Surrogate-model predictions

1. MgO (Fm-3m), Cl on O's site next to F on O's site: ML-HSE Eb (positive = bound) for neutral defects 0.47 eV
2. c-Si, silver substitutional paired with a phosphorus substitutional: ML-estimated HSE Eb (positive = bound) for Fermi level in the middle of the gap 0.94 eV
3. wurtzite GaN (P63mc), S on N's site next to Y on Ga's site: surrogate HSE Eb (positive = bound) for neutral defects -0.15 eV
4. zinc-blende SiGe, aluminum at the silicon position paired with potassium at an interstitial site, chemically ordered alloy: ML-predicted HSE Eb (positive = bound) for neutral defects 1.53 eV
5. hexagonal La2O3, carbon at the oxygen position paired with silicon at the lanthanum position: ML-HSE Eb (positive = bound) for (C(O)–Si(La))^{•} formed from C(O)^{×} + Si(La)^{•} 1.54 eV
6. HfZrO4 (Pc, no. 7), carbon at the zirconium position paired with strontium at the hafnium position, chemically ordered alloy: estimated HSE Eb (positive = bound) for Fermi level in the middle of the gap 1.09 eV
7. CuAu-I ordered InGaAs2 (P-4m2, no. 115), zirconium at the gallium position paired with the gallium vacancy, chemically ordered alloy: estimated HSE Eb (positive = bound) for (Zr(Ga)–V(Ga))′ formed from Zr(Ga)^{•} + V(Ga)′′ 0.75 eV
8. zinc-blende BN, lutetium at the boron position paired with the boron vacancy: estimated HSE Eb (positive = bound) for (Lu(B)–V(B))^{•} formed from Lu(B)^{•} + V(B)^{×} 2.87 eV